Machine-learning estimates for known or invented materials (not simulated directly)

We ran ML-r2SCAN on rhombohedral ordered BaSr₀.₅Ca₁.₅LaAu₄ in #166 and found that its plasma frequency ω_p is 3.86 eV.
We ran ML-r2SCAN on monoclinic AgCoLa in #12 and found that its plasma frequency ω_p is 2.40 eV.
We ran ML-r2SCAN on orthorhombic Sn₂IrNiMg₂ in #72 and found that its plasma frequency ω_p is 3.84 eV.
We ran ML-r2SCAN, from the Fermi surface on CaMo4O8 in Cm and found that its mean plasma energy ħω_p is 0.89 eV.
When PdCa2 in Pa-3 is calculated with ML-r2SCAN+rVV10, from the Fermi surface, the mean plasma energy ħω_p is 2.76 eV.
When tetragonal SiRu₂Ga₂B in #123 is calculated with ML-r2SCAN, the plasma frequency ω_p is 4.83 eV.
When Ta3Pd4Sb4 in Pm is calculated with ML-r2SCAN, the plasma frequency ω_p is 2.05 eV.
When orthorhombic La₂GeSb in #63 is calculated with ML-r2SCAN+rVV10, the plasma frequency ω_p is 2.16 eV.
When tetragonal Bi₅Sn₂Ba₄ in #139 is calculated with ML-r2SCAN+rVV10, the plasma frequency ω_p is 3.48 eV.
We ran ML-r2SCAN on orthorhombic InIrCoZr in #65 and found that its plasma frequency ω_p is 3.33 eV.
We ran ML-r2SCAN on hexagonal AlMoGe in #189 and found that its plasma frequency ω_p is 2.97 eV.
When Mg2IrCu in Amm2 is calculated with ML-r2SCAN, the plasma frequency ω_p is 4.85 eV.
We ran ML-r2SCAN on orthorhombic Y₃SbSe₂ in #71 and found that its plasma frequency ω_p is 4.80 eV.
When tetragonal Y₅CP₄ in #139 is calculated with ML-r2SCAN, the plasma frequency ω_p is 2.61 eV.
When monoclinic Au₂PdLa₂ in #12 is calculated with ML-r2SCAN, from the Fermi surface, the mean plasma energy ħω_p is 3.00 eV.
We ran ML-r2SCAN on tetragonal Ga₂Ca₅As in #140 and found that its plasma frequency ω_p is 1.94 eV.
We ran ML-r2SCAN on tetragonal CuErAs₂ in #129 and found that its plasma frequency ω_p is 5.44 eV.
When tetragonal InZnCu₂S₄ in #121 is calculated with ML-r2SCAN, the plasma frequency ω_p is 2.69 eV.
We ran ML-r2SCAN+rVV10 on Pb3InSe3Br in Pm-3m and found that its plasma frequency ω_p is 1.97 eV.
We ran ML-r2SCAN on tetragonal GaCuNiSi in #138 and found that its plasma frequency ω_p is 5.76 eV.
When hexagonal PdTiAs in #194 is calculated with ML-r2SCAN, the plasma frequency ω_p is 2.12 eV.
We ran ML-r2SCAN on trigonal Ga₂Ag₃Pt₄ in #164 and found that its plasma frequency ω_p is 6.10 eV.
We ran ML-r2SCAN on Y3VPt12 in P4/mmm and found that its plasma frequency ω_p is 3.50 eV.
When tetragonal Zn₂Ni₅V in #139 is calculated with ML-r2SCAN, the plasma frequency ω_p is 2.87 eV.